Surrogate-model predictions

{"compound": "bixbyite Sc2O3", "system": "interstitial Co next to interstitial Li", "method": "ML-predicted HSE06", "remark": "shallow levels aren't counted", "+3/+2 charge-state transition energy above the VBM [eV]": 2.49}
{"compound": "α-Al2O3", "system": "C atom at an interstitial site beside Se at an O site", "method": "estimated HSE06", "reaction energy gain for Se_O(0) + C_i(+1) → Se_O–C_i(+1) [eV]": 0.56}
{"compound": "rutile SnO2", "system": "Be_Sn-Sb_Sn complex", "method": "ML-predicted HSE06", "binding energy (positive if they attract) (Be_Sn(-1) + Sb_Sn(+1) → Be_Sn–Sb_Sn(0)) [eV]": 0.66}
{"compound": "baddeleyite-type HfO2", "system": "nearest-neighbour pair of the Na interstitial and F on the O sublattice", "method": "ML-predicted HSE06", "remark": "shallow levels aren't counted", "E_C − ε(-1/-2) [eV]": 0.06}
{"compound": "Hf0.5Zr0.5O2 in hafnia's polar orthorhombic form, with Hf and Zr in alternate (001) planes", "system": "Mg on the Zr sublattice directly beside one N atom in an interstitial position", "method": "ML-predicted HSE06", "binding energy evaluated at mid-gap [eV]": 0.47}
{"compound": "Si-I", "system": "Ag_Si-Ge_Si pair", "method": "ML-HSE06", "remark": "shallow levels aren't counted", "transition level above valence band (+1/0) [eV]": 0.19}
{"compound": "C54 TiSi2", "system": "I on the Ti site paired with a Ti vacancy", "method": "ML-estimated r2SCAN", "diffusion barrier [eV]": 4.11}
{"compound": "zinc-blende InP", "space_group": "F-43m", "system": "Ca at an In site next to a Mn atom at an interstitial site", "method": "ML-predicted HSE06", "binding energy of the 0 complex [eV]": 0.6}
{"compound": "bulk 2H-WS2", "system": "one F atom in place of a host S atom immediately neighbouring a single Si atom replacing W", "method": "ML-estimated HSE06", "pair binding energy (F_S(0) + Si_W(-1) → F_S–Si_W(-1)) [eV]": 1.67}
{"compound": "In0.5Ga0.5As, with In and Ga in alternate (001) planes (the real alloy is mostly random)", "system": "Cu on In's site next to Re on In's site", "method": "ML-HSE06", "remark": "shallow levels aren't counted", "0/-1 level, VBM-referenced [eV]": 0.56}
{"compound": "4H-SiC", "system": "Si at a C site beside Sb substituting for Si", "method": "ML-predicted HSE06", "binding energy (positive if they attract) (Sb_Si(+1) + Si_C(0) → Sb_Si–Si_C(+1)) [eV]": 0.16}
{"compound": "wurtzite GaN", "system": "Na_Ga-N_i complex", "method": "estimated HSE06", "binding energy (positive if they attract) (Na_Ga(0) + N_i(+1) → Na_Ga–N_i(+1)) [eV]": 2.88}
{"compound": "zinc-blende GaAs", "system": "W interstitial, q = 0", "method": "surrogate r2SCAN", "migration barrier [eV]": 1.24}
{"compound": "w-AlN", "system": "complex of an As_N substitution and an In_Al substitution", "method": "ML-estimated HSE06", "remark": "shallow levels aren't counted", "+1/0 level, VBM-referenced [eV]": 1.37}
{"compound": "beta-Si3N4", "space_group": "P63/m", "system": "K on Si's site next to Ti on Si's site", "method": "ML-HSE06", "neutral-state association energy [eV]": 0.68}
{"compound": "garnet Y3Al5O12", "system": "W interstitial carrying total charge +6", "method": "ML-estimated r2SCAN", "migration barrier [eV]": 1.95}